Estimates for ideal, clean interfaces

At the surrogate r²SCAN+rVV10 level, CsCl-type YAg(110) with a tetragonal Nb5Se4(100) overlayer shows a work of separation of 1.23 J/m².
At the surrogate r²SCAN+rVV10 level, Fe2P-type Pd2Si(11-21) with a cubic ThN(111) overlayer shows a work of separation of 3.44 J/m².
At the surrogate r²SCAN+rVV10 level, orthorhombic YSi(010) with a tetragonal Ni3P(110) overlayer shows a work of separation of 2.67 J/m².
According to surrogate r²SCAN+rVV10, NaCl-type InTe(100) with a tetragonal Mo2B(101) overlayer has a work of separation of 2.13 J/m².
According to surrogate r²SCAN+rVV10, cubic V3Ge(100) with a face-centered cubic Ag(111) overlayer has a work of separation of 2.37 J/m².
According to surrogate r²SCAN+rVV10, cubic SrTl(100) with an orthorhombic Ru5Si3(100) overlayer has a work of separation of 2.67 J/m².
According to surrogate r²SCAN+rVV10, tetragonal FePt(101) with a cubic Pd3Sn(100) overlayer has a work of separation of 3.54 J/m².
At the surrogate r²SCAN+rVV10 level, corundum-type Cr2O3(01-12) with an orthorhombic Cu3Sn(100) overlayer (remark: this method failed a lab check: work of separation) shows a work of separation of 1.33 J/m².
At the surrogate r²SCAN+rVV10 level, tetragonal Zr3GeO8(001) with a tetragonal Mo5Si3(100) overlayer (remark: this method failed a lab check: work of separation) shows a work of separation of 1.56 J/m².
According to surrogate r²SCAN+rVV10, C15 PrPt2(110) with a cubic TiW(110) [bcc (110)] overlayer has a work of separation of 4.02 J/m².
According to surrogate r²SCAN+rVV10, tetragonal CuInS2(101) with a rhombohedral NaHoS2(0001) overlayer has a work of separation of 0.44 J/m².
According to surrogate r²SCAN+rVV10, Pm-3m SrTl(111) on P21/c MoO2(100) has a work of separation of 1.55 J/m².
According to surrogate r²SCAN+rVV10, P63/mmc CuS(0001) on Pnma SrIn2O4(001) (remark: this method failed a lab check: work of separation) has a work of separation of 0.97 J/m².
According to surrogate r²SCAN+rVV10, hexagonal Tm(0001) with a cubic TiRu(110) overlayer has a work of separation of 3.63 J/m².
At the surrogate r²SCAN+rVV10 level, I-42d CuAlS2(110) on C2/c BiO2(100) shows a work of separation of 0.91 J/m².
At the surrogate r²SCAN+rVV10 level, P4/nmm LaSF(001) on Fm-3m MgO(100) shows a work of separation of 0.39 J/m².
According to surrogate r²SCAN+rVV10, tetragonal TiH2(112) with a MAX-phase Ti2GaN(10-10) overlayer has a work of separation of 1.46 J/m².
At the surrogate r²SCAN+rVV10 level, Fm-3m Yb(111) on P-3m1 AgScSe2(10-10) (remark: this method failed a lab check: work of separation) shows a work of separation of 2.01 J/m².
At the surrogate r²SCAN+rVV10 level, cubic AlSb(110) with a cubic BaO(100) overlayer shows a work of separation of 0.46 J/m².
At the surrogate r²SCAN+rVV10 level, I4/mcm Hf2Si(211) on Fd-3m PrMg2(111) shows a work of separation of 2.34 J/m².
According to surrogate r²SCAN+rVV10, Fm-3m Au(111) on I-42d CuInSe2(103) (remark: this method failed a lab check: work of separation) has a work of separation of 1.25 J/m².
At the surrogate r²SCAN+rVV10 level, Co2Si-type Ni2Ge(100) with an α-Al(111) overlayer shows a work of separation of 2.86 J/m².
At the surrogate r²SCAN+rVV10 level, hexagonal Zr5Ge3(10-10) with a CsCl-type TbMg(100) overlayer shows a work of separation of 2.7 J/m².
According to surrogate r²SCAN+rVV10, rhombohedral NaLuS2(0001) with a fcc Cu(100) overlayer (remark: this method failed a lab check: work of separation) has a work of separation of 0.49 J/m².